Estimated by a model fitted to DFT

{"compound": "tetragonal ZrO2", "system": "migration of the B_Zr–V_Zr pair, charge state -5", "method": "surrogate r2SCAN meta-GGA", "migration barrier [eV]": 2.28}